| crystal | space group | theory | remark | highest phonon wavenumber at q = 0 (without LO–TO splitting) [cm-1] |
|---|---|---|---|---|
| Sc3SbTe6 | P21/m | ML-r²SCAN+rVV10 | without LO-TO splitting | 241 |
| Sr2CoWO6 | C2/m | ML-r²SCAN+U | without LO-TO splitting | 838 |
| ZrOS | I4/mmm, #139 | ML-DFT (r2SCAN) | without LO-TO splitting | 583 |
| Na2Mg5(PO4)4 | P-1 | ML-DFT (r2SCAN) | without LO-TO splitting | 1169 |
| NaGaO2 | P21/c, #14 | ML-DFT (r2SCAN) | without LO-TO splitting | 753 |
| LuScAl4GaBO12 | C2/c, #15 | ML-DFT (r2SCAN) | without LO-TO splitting | 1041 |
| Na2Sr3Hg16Ge4Ir4 | F-43m | ML-DFT (r2SCAN) | without LO-TO splitting | 243 |
| Nd2VO4(PO4) | I-4m2, #119 | ML-DFT (r2SCAN) | without LO-TO splitting | 1026 |
| Nb3SiB | Cmcm | ML-DFT (r2SCAN) | without LO-TO splitting | 628 |
| La2Te2S | Cmc21, #36 | ML-r²SCAN+rVV10 | without LO-TO splitting | 268 |
| CsLi3Ti2F12 | P312, #149 | ML-DFT (r2SCAN) | without LO-TO splitting | 681 |
| Ba10Al2In3Ag5S12O8 | P21/c | ML-r²SCAN+rVV10 | without LO-TO splitting | 736 |
| LaAsF6·3H2O | P63mc, #186 | ML-r²SCAN+rVV10 | without LO-TO splitting | 3775 |
| Sr3Ca2Mg4Zn6P10 | P1, #1 | ML-DFT (r2SCAN) | without LO-TO splitting | 369 |
| CsP4 | P21/c, #14 | ML-DFT (r2SCAN) | without LO-TO splitting | 514 |
| Ce6Al2GeS14 | P3, #143 | ML-DFT (r2SCAN) | without LO-TO splitting | 484 |